Surrogate-model predictions

Within surrogate HSE06, Al at a Zn site next to Ti replacing a Ga atom in InGaZnO4 in P2/m (an ordered alloy) is found to have a binding energy when E_F lies at mid-gap of -0.28 eV.
Within surrogate HSE06, the Cl_O-Mn_Si complex in ZrSiO4 in I41/amd (remark: shallow levels aren't counted) is found to have a transition level above valence band (+1/0) of 2.44 eV.
Within ML-predicted r2SCAN, diffusing Ag interstitials, q = +2 in Ge (diamond-cubic) is found to have a migration barrier of 0.39 eV.
A single Ca atom replacing Ga in the first coordination shell of one C atom in place of a host N atom in wurtzite GaN was studied in ML-predicted HSE06, where its binding energy of the pair in charge state +4 equals 3.26 eV.
Within ML-HSE06, substitutional N on the O site directly beside the Sb_Y substitutional defect in bixbyite Y2O3 (remark: shallow levels aren't counted) is found to have a E_C − ε(+5/+4) of 4.91 eV.
Within surrogate HSE06, Y on Ga's site next to a vacancy of Ga in β-Ga2O3 (remark: shallow levels aren't counted) is found to have a thermodynamic charge transition level (+1/0) from the valence band of 1.16 eV.
Within ML-r2SCAN, mobile interstitial C in the -2 charge state in orthorhombic Si2N2O is found to have a migration energy of 1.97 eV.
A complex of W on the Hf sublattice and one Mg atom in place of a host Hf atom at nearest-neighbour separation in polar orthorhombic HfO2 was studied in estimated HSE06, where its binding energy (positive if they attract) (Mg_Hf(-2) + W_Hf(-3) → Mg_Hf–W_Hf(-5)) equals -0.73 eV.
Within ML-predicted HSE06, Sn substituting for Ga immediately neighbouring As substituting for Ga in zinc-blende GaAs is found to have a fixed-charge binding energy for As_Ga(+1) + Sn_Ga(+1) → As_Ga–Sn_Ga(+2) of -0.25 eV.
The F_P-Sn_In complex in zinc-blende InP was studied in ML-HSE06, where its neutral binding energy equals 0.82 eV.
Within estimated r2SCAN, migration of interstitial germanium in AlAs in F-43m (zinc-blende, charge +2) is found to have a rate-limiting migration barrier of 1.47 eV.
Within ML-estimated HSE06, the F_O-Re_Zr complex in monoclinic ZrO2 in P21/c is found to have a binding energy (positive if they attract) (between neutral defects) of 0.57 eV.
The Re_Zn-Se_O complex in zincite (ZnO) was studied in estimated HSE06, where its binding energy (positive if they attract) (between neutral defects) equals 0.16 eV.
Within surrogate r2SCAN, Pd_i [0] in zinc-blende ZnSe is found to have a migration enthalpy of 0.46 eV.
Ge interstitial carrying total charge +4 in rhombohedral LaAlO3 was studied in estimated r2SCAN, where its energy barrier for diffusion (excluding formation) equals 2 eV.
Within ML-predicted HSE06, the first-neighbour pair formed by one K atom in an interstitial position and one Fe atom in an interstitial position in diamond cubic Si in Fd-3m (remark: shallow levels aren't counted) is found to have a +2/+1 transition level relative to the CBM (downward) of 0.79 eV.
Within ML-estimated HSE06, Hf at a Ti site next to a Zn atom occupying a Ti site in rutile TiO2 in P42/mnm is found to have an energy released by the reaction Hf_Ti(0) + Zn_Ti(-2) → Hf_Ti–Zn_Ti(-2) of -0.01 eV.
Al on Sn's site next to Sr on Sn's site in α-SnO was studied in estimated HSE06, where its energy lowering upon pairing, Al_Sn(-1) + Sr_Sn(0) → Al_Sn–Sr_Sn(-1) equals 0.12 eV.
N on B's site next to a vacancy of B in bulk hexagonal BN was studied in ML-predicted HSE06 (remark: shallow levels aren't counted), where its transition level for -2/-3 relative to the VBM equals 5.26 eV.
Vacancy-mediated I diffusion in GeO2 in P3121 (α-quartz, on O's site, paired with a vacancy of O, charge +1) was studied in surrogate r2SCAN, where its migration enthalpy equals 3.49 eV.
The 0 state of Te_i in HfZrO4 (ordered ferroelectric) was studied in ML-r2SCAN, where its activation energy for migration equals 1.07 eV.
Sc on W's site next to Se on S's site in bulk 2H-WS2 was studied in ML-HSE06, where its binding energy of the complex formed via Sc_W(-1) + Se_S(0) → Sc_W–Se_S(-1) equals 0.01 eV.
Mo substituting for In with a single H interstitial as its nearest neighbour in bixbyite In2O3 was studied in ML-predicted HSE06, where its fixed-charge binding energy for Mo_In(+2) + H_i(+1) → Mo_In–H_i(+3) equals -0.63 eV.
A silicon atom occupying a hafnium site next to an extra, interstitial carbon atom in HfSiO4 in I41/amd was studied in surrogate HSE06, where its Fermi-level-dependent binding energy at mid-gap equals 2.79 eV.
La in place of one Al atom next to a Cu_i interstitial in α-Al2O3 was studied in estimated HSE06 (remark: shallow levels aren't counted), where its energy of the +3/+2 transition above the valence band top equals 0.93 eV.
Ge on Zr moving with a neighbouring V_Zr in rock-salt ZrN was studied in ML-predicted r2SCAN, where its energy barrier for diffusion (excluding formation) equals 3.08 eV.
A P_O substitution paired with a K_i interstitial in alpha-quartz SiO2 was studied in surrogate HSE06, where its charge-neutral pair binding energy equals 4.91 eV.
Ru on Si moving with a neighbouring V_Si in charge state +4 in 4H-SiC was studied in ML-estimated HSE06, where its rate-limiting migration barrier equals 5.55 eV.
Within ML-predicted HSE06, O substituting for C immediately neighbouring an interstitial F atom in cubic diamond (C) is found to have a binding energy of the neutral pair of 5.83 eV.
Within estimated r2SCAN, He(i), q = +2 in CdTe (zinc-blende) is found to have a long-range migration barrier of 0.65 eV.
Within estimated HSE06, an interstitial Be atom directly beside Cl at a site normally held by N in wurtzite AlN in P63mc is found to have a binding energy for E_F pinned at the valence band's top of -1.83 eV.
Substitutional S on the O sublattice next to a Mg interstitial in rock-salt MgO was studied in ML-estimated HSE06 (remark: shallow levels aren't counted), where its +1/0 level relative to the VBM equals 5.75 eV.